Surrogate-model predictions

Ta3Al2C(100)/GaF3(10-14) junction by ML-predicted r²SCAN+rVV10 (remark: this method failed a lab check: work of separation) → work of separation 2.1 J/m^2
HfW2(111)/V2GaC(0001) junction by ML-predicted r²SCAN+rVV10 → work of separation 5.7 J/m^2
ZrIr3(100)/Ba3V2O8(01-12) junction by ML-predicted r²SCAN+rVV10 (remark: this method failed a lab check: work of separation) → work of separation 1.1 J/m^2
I4/mmm TiGa3(112) on Fm-3m Ni(111) by ML-predicted r²SCAN+rVV10 → work of separation 3.8 J/m^2
LaSe(100)/CuBr(110) junction by ML-predicted r²SCAN+rVV10 (remark: this method failed a lab check: work of separation) → work of separation 0.6 J/m^2
LiPb(10-11)/Sc4C3(110) junction by ML-predicted r²SCAN+rVV10 (remark: this method failed a lab check: work of separation) → work of separation 1.9 J/m^2
TaN(11-20) (P-62m)/TbAs(100) junction by ML-predicted r²SCAN+rVV10 → work of separation 1.3 J/m^2
Mo5Si3(101)/LiPb(11-20) junction by ML-predicted r²SCAN+rVV10 → work of separation 1.9 J/m^2
ThIr5(0001)/ErMg(110) junction by ML-predicted r²SCAN+rVV10 → work of separation 4.8 J/m^2
Ti5Te4(100)/ZrGe(001) junction by ML-predicted r²SCAN+rVV10 → work of separation 0.9 J/m^2
Pm-3n Cr3Si(100) on Fd-3m PrMg2(111) by ML-predicted r²SCAN+rVV10 → work of separation 3.1 J/m^2
Nb4O5(100)/Ag(111) junction by ML-predicted r²SCAN+rVV10 → work of separation 1.9 J/m^2
BaPd(010)/AgCuS(010) junction by ML-predicted r²SCAN+rVV10 (remark: this method failed a lab check: work of separation) → work of separation 1.2 J/m^2
ferroelectric orthorhombic HfO2(110)/RbHoO2(10-14) junction by ML-predicted r²SCAN+rVV10 → work of separation 1.8 J/m^2
VH2(110)/InTe(110) junction by ML-predicted r²SCAN+rVV10 → work of separation 1.3 J/m^2
WC(10-10)/CaMg2As2(10-11) junction by ML-predicted r²SCAN+rVV10 (remark: this method failed a lab check: work of separation) → work of separation 1 J/m^2